Approximate values from a learned model (not first-principles results):

Q: What does ML-r2SCAN meta-GGA give for YDyAg$_2$Sn$_2$ (space group #156)?
A: The L* value is 80.1.

Task: estimate the ML-r2SCAN meta-GGA result for ScPd3In2 (space group P-3m1).
Answer: Poisson ratio (ν) 0.369

Q: What does ML-r2SCAN meta-GGA give for Nd$_2$MgS$_4$ (space group #62) (remark: 4f levels left out)?
A: The E$_g$ (r2SCAN, no SOC) is 2.72 eV.

Q: What does ML-r2SCAN meta-GGA give for CsRbSeO$_3$ (space group #164)?
A: The largest phonon frequency in the Brillouin zone is 838 1/cm.